Rough figures, taken from calculations and perturbed at random

B at a site normally held by Si next to a single P atom replacing Si in Si2N2O (Cmc21) was studied in approximate HSE06, where its binding energy of the pair in charge state 0 equals 0.77 eV.

C on the O sublattice as a nearest neighbour of the Ga-on-In substitution in c-In2O3 was studied in approximate HSE06 (remark: C_O–Ga_In(+6) may not be converged; C_O(+6) may not be converged), where its stabilization energy of the pair in C_O(+6) + Ga_In(0) → C_O–Ga_In(+6) equals 1.54 eV.

Within approximate HSE06, a nearest-neighbor pair of a Sn_Zn substitution and Si in place of one Zn atom in wurtzite ZnO is found to have a pair binding energy (Si_Zn(+2) + Sn_Zn(+1) + e⁻ → Si_Zn–Sn_Zn(+2)) of 0.27 eV.

Si on the As site beside Mg on the Ga site in zinc-blende GaAs (F-43m) was studied in approximate HSE06, where its complex binding energy with E_F at the valence band's top equals -0.07 eV.

Within approximate HSE06, the Mg_Hf-N_O pair in polar orthorhombic HfO2 (remark: the host may rearrange around Mg_Hf–N_O(0)) is found to have a charge-conserving binding energy for Mg_Hf(-2) + N_O(+2) → Mg_Hf–N_O(0) of 1.48 eV.

Within approximate HSE06, N on O's site next to Sr on La's site in hexagonal La2O3 (remark: N_O(+4) may not be converged) is found to have a binding energy associated with N_O(+4) + Sr_La(-1) → N_O–Sr_La(+3) of 0.74 eV.

A nearest-neighbor pair of a hydrogen atom at an interstitial site and a hydrogen interstitial in α-quartz SiO2 (P3221) was studied in approximate HSE06 (remark: the host may rearrange around H_i–H_i(-2)), where its complex binding energy, H_i(-1) + H_i(-1) → H_i–H_i(-2) equals -0.68 eV.

The nearest-neighbour pair of N on the O sublattice and Sr occupying one Zr site in monoclinic ZrO2 was studied in approximate HSE06, where its complex binding energy for total charge +3 equals 2.41 eV.

Within approximate HSE06, Li at a Ga site beside F on the O site in β-Ga2O3 (C2/m) is found to have a binding energy associated with F_O(+1) + Li_Ga(-2) → F_O–Li_Ga(-1) of 1.5 eV.

Within approximate HSE06, a single O atom replacing P and N on the P sublattice side by side in zinc-blende GaP is found to have a binding energy of the neutral pair of 0.18 eV.

A Nb_Ti substitution beside a F atom occupying an O site in anatase (TiO2) was studied in approximate HSE06, where its fixed-charge binding energy (q = +2) equals -0.04 eV.

The S_N-S_N complex in cubic BN was studied in approximate HSE06, where its binding energy for S_N(+1) + S_N(+1) + 2 e⁻ → S_N–S_N(0) equals 0.25 eV.

Within approximate HSE06, Al on the Mg sublattice immediately neighbouring B occupying one Mg site in MgO (Fm-3m) (remark: Al_Mg–B_Mg(-1) has rearranged away from the named sites; Al_Mg–B_Mg can rearrange into a lower defect; some electrons of B_Mg(-2) may be the host's own) is found to have an association energy for Al_Mg(+1) + B_Mg(-2) → Al_Mg–B_Mg(-1) of 1.89 eV.

In on Sn's site next to N on O's site in rutile SnO2 was studied in approximate HSE06 (remark: N_O(+4) may not be converged; the host may rearrange around N_O(+4)), where its stabilization energy of the pair in In_Sn(-1) + N_O(+4) → In_Sn–N_O(+3) equals 2.57 eV.

Hf on Al's site next to Zr on Al's site in wurtzite AlN (P63mc) was studied in approximate HSE06, where its binding energy (positive if they attract) (Hf_Al(+1) + Zr_Al(0) → Hf_Al–Zr_Al(+1)) equals 0.28 eV.

The first-neighbour pair formed by Hf on the Si sublattice and O at a site normally held by N in β-Si3N4 was studied in approximate HSE06 (remark: the host may rearrange around Hf_Si–O_N(-1); the host may rearrange around O_N(-1)), where its energy gain upon Hf_Si(0) + O_N(-1) → Hf_Si–O_N(-1) equals 0.94 eV.